{"compound": "Al2Au3HgSr2", "space_group": "Cm", "method": "an ML model of the bands' velocities (r2SCAN, with PBEsol's spin-orbit correction)", "Drude plasma frequency calculated with r2SCAN [eV]": 3.98}
{"compound": "La5Mg5Ni12Pt8", "space_group": "P-421m", "method": "ML-r²SCAN", "Drude plasma energy ħΩ_p [eV]": 2.42}
{"compound": "scandium disilicate (Sc2Si2O7)", "space_group": "P-1", "system": "at 300 kelvin", "method": "ML-r²SCAN", "isotopically pure κ_ph [W m⁻¹ K⁻¹]": 4.0}
{"compound": "AlAs2Ga(110) slab", "space_group": "I-42d", "method": "ML-RPBE", "E_ads(O) from RPBE [eV]": 0.36}
{"compound": "Ta3AlFe3Bi13H5", "space_group": "P6/mmm", "method": "ML-r²SCAN", "formation enthalpy [eV per atom]": 0.09}
{"compound": "film of R-3m Bi(0001) on C2/m HgCdO2(100)", "method": "ML-r2SCAN+rVV10 with HSE06 band edges", "remark": "this method failed a lab check", "electron injection barrier [eV]": 0.03}
{"compound": "film of Pnnm OsSb2(110) on P6_3/m PrBr3(10-11)", "method": "ML-r2SCAN+rVV10", "remark": "this method failed a lab check", "work of separation (WoS) [J/m²]": 0.33}
{"compound": "rubidium dihydrogen phosphate (RbH2PO4)", "space_group": "P2_1/c", "method": "ML-r2SCAN+U", "modulus of elasticity in shear [GPa]": 11.6}